# Surrogate-model predictions for materials that may not exist (not first-principles results)

[ML-HSE06] CsFePO5 in P-1: predicted band gap = 2.70 eV
[ML-r²SCAN] Ga3Ho2Re2Zr in Cmcm: shear modulus = 62 GPa
[ML-r²SCAN] AlBNZr in P4/nmm: plasma frequency = 4.82 eV
[ML-r2SCAN with hybrid band edges] a-Mg0.6Y0.4O1.2/In2AsP gate stack (remark: a learned potential made the glass; this method failed a lab check): electron barrier = 2.62 eV
[ML-r²SCAN] Ba2Ge5In3Li3Sr2 in F-43m: bulk modulus = 40.5 GPa
[ML-r²SCAN] LaO9Sc4Y in P21: hole mass = 3.5 m_e
[ML-r2SCAN+rVV10] Cu2GeHgSeTe3 in Cm, neutral vacancy on the copper sublattice (V_Cu), μ_Cu at the Cu-rich limit: defect formation energy = 0.12 eV
[ML-r²SCAN] AlNSeBr3 in P21/c, (101) surface, from the bulk band edges: ionization potential = 7.02 eV
[ML-r2SCAN+rVV10 with HSE06 band edges] tetragonal LaOF(100)/tetragonal La2O2Te(101) heterointerface: valence offset (film less substrate) = -2.74 eV
[ML-r2SCAN+rVV10] ordered CdTe0.875S0.125 in F-43m: mean electron mass = 0.105 electron masses
[ML-r²SCAN] amorphous As4Se87S9 (remark: a learned potential made the glass): static dielectric constant = 7.9
[ML-HSE06] C2Mo2ZnZr3 in Cmmm: predicted band gap = 0.00 eV
[ML-r²SCAN] Ga5La2Pt8Sr7 in Cmcm: plasma frequency = 2.22 eV
[ML-r2SCAN+rVV10] hexagonal Tc(10-10)/hexagonal Ta2GaC(0001), fit 2 (remark: this method failed a lab check): work of separation = 5.57 J/m²
[ML-r²SCAN] BMn2V6 in P4/mmm: shear modulus = 86 GPa
[ML-r2SCAN+rVV10] Ge in C2/m, dilute-limit Cu incorporation: heat of solution from its element = 1.00 eV
[ML-r2SCAN+U] O5SbV2 in C2/c, calculated at 300 K: isotopically pure lattice thermal conductivity = 5.1 W/(m K)
[ML-HSE06] Ba2YTaO6 in Fm-3m: static permittivity = 41.1
[ML-r2SCAN+rVV10] Pbcn Mo2C(101) on Pm-3m LaPd3(100) (remark: this method failed a lab check): work of separation = 3.86 J/m²
[ML-r2SCAN+U] ClF2Pu in Cmcm: mean electron mass = 17.7 electron masses
[ML-r²SCAN] CaCo2P2(103) surface in I4/mmm: surface energy = 1.09 J/m²
[ML-r²SCAN] Mn2GeO4 in Pnma, neutral Ge vacancy, Ge-rich: defect formation energy = 5.39 eV
[ML-r2SCAN+rVV10 with HSE06 band edges] film of rhombohedral Y2C(0001) on orthorhombic GdAlO3(100) (remark: this method failed a lab check; 4f levels left out): electron barrier = 2.09 eV
[ML-r2SCAN+rVV10] LiVS3·H2S(101) surface in P21/m: ionization potential = 5.89 eV
[ML-r²SCAN] BaF7Ta in P21/m: hole mass = 10.5 m_e
[ML-r2SCAN+rVV10] H20N2O8Si20Zn in P-1: bulk modulus = 17.0 GPa
[ML-r2SCAN+rVV10 with HSE06 band edges] RhTe2/phosphorene monolayer junction (remark: this method failed a lab check): electron barrier = 1.08 eV
[ML-r²SCAN] In2MnNaSe3 in P63/mmc: resistivity at 300 K = 110 μΩ cm
[ML-r2SCAN with HSE06's shift] amorphous Si91Na9 oxide (remark: a learned potential made the glass; this method failed a lab check): predicted Tauc gap = 7.42 eV
[ML-r²SCAN] Ba2BiLiSe in P21/m: shear modulus = 16.9 GPa
[ML-r2SCAN+rVV10, quasi-harmonic to first order] Co2FrHf2Sb in I-42d: mean linear thermal expansion at 300 K by r2SCAN = 10.1 10⁻⁶/K
[ML-r²SCAN] solid solution of titanium in ruthenium at a temperature of 800 K: free energy of segregation to grain boundaries = -0.28 eV